These calculated values have been blurred a little, so none is exact

crystal  symmetry  case  functional  remark  result
3C-carborundum  No. 216  Si-vacancy-assisted migration of Si-site B, neutral, unpaired electrons: 1  approximate DFT (r2SCAN)  -  migration barrier (in all three dimensions) 6.15 eV
wurtzite AlN  P63mc  C on N's site  approximate hybrid DFT (HSE06)  -  transition level above valence band (+1/0) 0.57 eV
gallium monoarsenide  -  interstitial Be (Beᵢ) diffusion, +2 charge state  approximate hybrid DFT (HSE06)  -  migration barrier (in all three dimensions) 0.98 eV
hexagonal La2O3  P-3m1  F on O's site next to a vacancy of O  approximate hybrid DFT (HSE06)  -  binding energy (positive if they attract) (F_O(+1) + v_O(+1) → F_O–v_O(+2)) -0.52 eV
monoclinic hafnium dioxide  -  Ba substitutional on Hf adjacent to a Zr substitutional on Hf (BaHf–ZrHf)  approximate hybrid DFT (HSE06)  the host may rearrange around Ba_Hf–Zr_Hf(+1); a lower state of Ba_Hf–Zr_Hf(+1) may be missing; the host may rearrange around Ba_Hf(+1); a lower state of Ba_Hf(+1) may be missing  binding energy (positive if they attract) (Ba_Hf(+1) + Zr_Hf(0) → Ba_Hf–Zr_Hf(+1)) -0.08 eV
bixbyite scandium(III) oxide  No. 206  Sc-vacancy-assisted migration of Sc-site Al, -3 charge state  approximate DFT (r2SCAN)  -  migration barrier (in all three dimensions) 1.96 eV
aluminium arsenide  -  interstitial Co (Coᵢ) diffusion, +1 charge state, unpaired electrons: 2  approximate DFT (r2SCAN)  -  migration barrier (in all three dimensions) 0.16 eV
beta-gallia  No. 12  S substitutional on O adjacent to an O self-interstitial (S_O–Oᵢ)  approximate hybrid DFT (HSE06)  -  binding energy (positive if they attract) (S_O(0) + O_i(0) → S_O–O_i(0)) 1.42 eV
elemental silicon  -  substitutional As impurity adjacent to C in an interstitial position (As_Si–Cᵢ)  approximate hybrid DFT (HSE06)  -  binding energy (positive if they attract) (As_Si(+1) + C_i(-1) + e⁻ → As_Si–C_i(-1)) 0.56 eV
gallium mononitride  -  B substitutional on Ga adjacent to an O substitutional on N (BGa–ON)  approximate hybrid DFT (HSE06)  -  binding energy (positive if they attract) (Fermi level at the valence band's top) 0.45 eV
germanium  -  interstitial F (Fᵢ) diffusion, -1 charge state  approximate hybrid DFT (HSE06)  -  migration barrier (in all three dimensions) 0.97 eV
indium gallium zinc oxide  No. 10  F in an interstitial position adjacent to F in an interstitial position (Fᵢ–Fᵢ), an ordered alloy  approximate hybrid DFT (HSE06)  F_i can rearrange into a lower defect  binding energy (positive if they attract) (F_i(-1) + F_i(-1) → F_i–F_i(-2)) 0.7 eV
tetragonal strontium titanium oxide  No. 140  interstitial Cu (Cuᵢ) diffusion, +2 charge state, unpaired electrons: 1  approximate DFT (r2SCAN)  -  migration barrier (in all three dimensions) 1.55 eV
GeO2  P42/mnm  Pt migration by the interstitial mechanism, rutile, charge +2  approximate hybrid DFT (HSE06)  -  migration barrier (along [0 0 1]) 1.29 eV
C  Fd-3m  Al on C's site next to Mg on C's site  approximate hybrid DFT (HSE06)  -  binding energy (positive if they attract) (Fermi level at the valence band's top) 3.74 eV
zinc monoxide  -  S substitutional on O adjacent to a S substitutional on O (SO–SO)  approximate hybrid DFT (HSE06)  -  transition level above valence band (+2/0) 0.48 eV